These calculated values have been blurred a little, so none is exact.

The predicted VBO (β-Al0.5In0.25Ga1.25O3 relative to β-Al0.25Ga1.75O3) for the β-Al0.5In0.25Ga1.25O3/β-(Al0.125Ga0.875)2O3 interface, coherently strained to (−201)-oriented β-Al0.5In0.25Ga1.25O3 (remark: this method failed a lab check: barrier for holes), using approximate dielectric-dependent hybrid+SOC, is about -0.1 eV.
Property: VBO (GaP relative to In0.125Al0.875P); system: the gallium phosphide/InAlP (In fraction 0.125) interface, coherently strained to (001)-oriented GaP; approximate HSE06+SOC value: 0.53 eV.
The entry for the InAlP (In fraction 0.5625)/AlAsP (P fraction 0.125) interface, coherently strained to (110)-oriented GaAs records the approximate HSE06+SOC VBO (In0.5625Al0.4375P relative to AlAs0.875P0.125) as about 0.08 eV.
With approximate HSE06+SOC, the VBO (Hg0.4375Zn0.25Cd0.3125Te relative to Cd0.75Mg0.25Se0.0625Te0.9375) for the Hg0.4375Zn0.25Cd0.3125Te/Cd0.75Mg0.25Se0.0625Te0.9375 interface, coherently strained to (001)-oriented Hg0.6875Zn0.3125Te is about 0.32 eV.
In approximate HSE06+SOC, the VBO (In0.625Ga0.375As0.875Sb0.125 relative to In0.6875Al0.3125As0.4375Sb0.5625) associated with the In0.625Ga0.375As0.875Sb0.125/In0.6875Al0.3125As0.4375Sb0.5625 interface, coherently strained to (001)-oriented GaSb is about -0.24 eV.
Note on the GaAsP (P fraction 0.4375)/In0.3125Al0.375Ga0.3125As interface, coherently strained to (110)-oriented GaAs: VBO (GaAs0.5625P0.4375 relative to In0.3125Al0.375Ga0.3125As) with approximate HSE06+SOC is about -0.27 eV.
The short answer is that the approximate HSE06+SOC VBO (ZnS0.375Se0.25Te0.375 relative to Zn0.6875Cd0.3125S0.625Se0.375) for the ZnS0.375Se0.25Te0.375/Zn0.6875Cd0.3125S0.625Se0.375 interface, coherently strained to (001)-oriented GaAs is about 0.96 eV.
In approximate HSE06+SOC, the VBO (Zn0.4375Cd0.5625Se0.625Te0.375 relative to ZnTe) associated with Zn0.4375Cd0.5625Se0.625Te0.375/ZnTe on ZnTe(001) is -0.44 eV.
Result for the germanium/SiGe (Ge fraction 0.15625) interface, coherently strained to (001)-oriented Ge, approximate HSE06+SOC level, VBO (Ge relative to Si0.84375Ge0.15625): 0.37 eV.
We report the approximate dielectric-dependent hybrid+SOC VBO (Ca0.5Pb0.5TiO3 relative to LaAl0.25Sc0.75O3) for the Ca0.5Pb0.5TiO3/LaAl0.25Sc0.75O3 interface, coherently strained to (001)-oriented Ca0.5Pb0.5TiO3 as 1.4 eV.
Note on the aluminum arsenide/GaAsSb (Sb fraction 0.1875) interface, coherently strained to (001)-oriented In0.625Al0.375P: VBO (AlAs relative to GaAs0.8125Sb0.1875) with approximate HSE06+SOC is about -0.60 eV.
